These calculated values have been blurred a little, so none is exact.

Density functional theory with approximate r2SCAN meta-GGA puts the energy of segregation per defect for a Σ5(310) boundary in tungsten with Si occupying interstice 1 and C occupying interstice 3 at about -1.9 eV.
Here the energy of segregation per defect for a Σ11(332) copper grain boundary with oxygen occupying interstice 2 and sulfur replacing the host atom at the tight site is given by approximate r2SCAN (Ansatz, relaxing) as -0.3 eV.
For a Σ11(113) GB in Cu with interstitial C (site 1) and substitutional S (open site), approximate r2SCAN (Ansatz, relaxing) gives the energy of segregation per defect as about -0.23 eV.
Based on approximate r2SCAN meta-GGA, the energy of segregation per defect for the O-doped Ru (10$\bar{1}$1) grain boundary (dopant at interstitial position 1, cell enlarged 3-fold) is estimated at about -0.6 eV.
The entry for a Σ9(221) cobalt bicrystal with carbon impurities occupying interstitial voids 1 and 3 of the boundary records the approximate r2SCAN (Ansatz) energy of segregation per defect as -0.72 eV.
With approximate r2SCAN meta-GGA, the energy of segregation per defect for the Σ3(112) GB of Mo with C_i at site 2 and S_Mo at the tight site (2× cell) is -0.97 eV.
